Estimated by a model fitted to DFT

* wurtzite GaN, C on Ga's site next to F on N's site: ML-predicted HSE06 (remark: shallow levels aren't counted) +3/+1 charge-state transition energy above the VBM 1.98 eV
* bixbyite In2O3, W substituting In and migrating via a In vacancy in the 0 charge state: ML-predicted r2SCAN rate-limiting migration barrier 3.31 eV
* Hf0.5Zr0.5O2 in hafnia's polar orthorhombic form, with Hf and Zr in alternate (001) planes, strontium on the hafnium site paired with the hafnium vacancy: estimated HSE06 E_B (neutral) 1.74 eV
* 4H-SiC, Bi_Si-Si_C complex: estimated HSE06 (remark: shallow levels aren't counted) E(+2/+1) − E_VBM 0.08 eV
* monoclinic HfO2, nearest-neighbor pair of a N atom at an interstitial site and In at a Hf site: ML-predicted HSE06 fixed-charge binding energy (q = +1) 0.93 eV
* GaP (gallium phosphide), vanadium interstitial next to a nitrogen substitutional on phosphorus: estimated HSE06 hybrid DFT binding energy of the complex (positive means attraction) for (N<sub>P</sub>-vanadium<sub>i</sub>)<sup>-1</sup> formed from N<sub>P</sub><sup>0</sup> + vanadium<sub>i</sub><sup>0</sup> + e⁻ 0.65 eV
* monoclinic ZrO2, Zn substituting for Zr paired with Si substituting for Zr at nearest-neighbour distance: ML-estimated HSE06 energy released by the reaction Si_Zr(0) + Zn_Zr(-2) → Si_Zr–Zn_Zr(-2) 0.68 eV
* alpha-Al2O3 (R-3c), complex of Na in place of one Al atom and a Li interstitial: ML-HSE06 (remark: shallow levels aren't counted) 0/-1 ionization level above the VBM 1.14 eV
* tetragonal SrTiO3 (I4/mcm), Fe at a site normally held by Ti next to Sc substituting for Ti: estimated HSE06 (remark: shallow levels aren't counted) 0/-2 thermodynamic level (from VBM) 0.94 eV
* wurtzite AlN, Fe_Al-Mg_Al pair: ML-estimated HSE06 complex binding energy for total charge -1 0.08 eV
* bulk 2H-MoS2, Hf on Mo's site next to Hf on Mo's site: ML-HSE06 charge-conserving binding energy for Hf_Mo(-2) + Hf_Mo(-1) → Hf_Mo–Hf_Mo(-3) -0.57 eV
* InP (F-43m), interstitial K diffusion, zinc-blende, charge +1: surrogate r2SCAN activation energy for migration 1.11 eV
* hafnon, HfSiO4, As on O's site next to W on Hf's site: ML-predicted HSE06 energy released by the reaction As_O(-1) + W_Hf(-2) → As_O–W_Hf(-3) 0.69 eV
* silicon, Sb_Si-Sc_Si pair: ML-HSE06 pair binding energy for a Fermi level at the conduction band's bottom 0.7 eV
* orthorhombic Si2N2O, Sn in interstitial configuration carrying total charge 0: ML-r2SCAN migration barrier 0.82 eV
* β-Ga2O3, single Al atom replacing Ga and one N atom in place of a host O atom side by side: surrogate HSE06 binding energy of the pair in charge state +5 -0.53 eV
* wurtzite ZnO (P63mc), carbon in place of one oxygen atom next to fluorine replacing an oxygen atom: ML-estimated HSE06 (remark: shallow levels aren't counted) transition level above valence band (+1/0) 1.53 eV
* SiGe, ordered as zinc blende (the real alloy is random), substitutional As on the Ge sublattice beside Al on the Ge site: ML-estimated HSE06 binding energy at E_F = the conduction band's bottom 0.34 eV
* β-Si3N4, first-neighbour pair formed by the Fe-on-Si substitution and one O atom in place of a host N atom: ML-estimated HSE06 (remark: shallow levels aren't counted) +1/0 charge-state transition energy above the VBM 0.29 eV
* SnO2, interstitial C atoms [+2], rutile: ML-HSE06 migration barrier 1.24 eV
* zinc-blende GaAs, complex of a Nb atom occupying a Ga site and an O interstitial: ML-estimated HSE06 (remark: shallow levels aren't counted) transition level above valence band (+2/+1) 0.44 eV
* alpha-quartz SiO2 (P3221), Lu on Si's site next to Y on Si's site: ML-predicted HSE06 (remark: shallow levels aren't counted) +1/0 level relative to the VBM 1.25 eV
* fluorite CaF2, complex of the Na-on-Ca substitution and the Cu interstitial at nearest-neighbour separation: ML-estimated HSE06 binding energy (positive if they attract) (between neutral defects) 7.6 eV
* ZnTe, substitutional C on the Te sublattice diffusing with a Te vacancy carrying total charge 0, zinc-blende: ML-predicted HSE06 diffusion barrier 1.96 eV